ML estimates for materials that may not exist (not first-principles results):

With ML-r2SCAN, we obtain for Li4BaAg (space group Immm, No. 71) an estimated band gap of 0.00 eV.
With ML-r2SCAN, we obtain for pentatantalum trisilicide (space group C2/m, No. 12) an estimated band gap of 0.00 eV.